Surrogate-model predictions

Q: What does ML-hybrid DFT (HSE06) give for a carbon monovacancy paired with substitutional gold on the carbon site in 4H-carborundum in P6_3mc (remark: shallow levels aren't counted)?
A: The (+/2+) double donor level above the valence band is 0.68 eV.